monoclinic bismuth(III) selenite (#14), fluorine substitutional on oxygen, in the growth limit that most favours this defect by ML-r²SCAN with HSE06 band edges (remark: further charges may be stable) -> midgap formation energy 0.78 eV
rhombohedral AlZnAsSe (#160), silicon substitutional on arsenic by an ML model of the study of a defect (r²SCAN, against HSE06's band edges, with one trapped carrier's self-interaction removed) (remark: further charges may be stable) -> defect formation energy (DFE) with E_F at the center of the band gap, under defect-favoring growth conditions 0.84 eV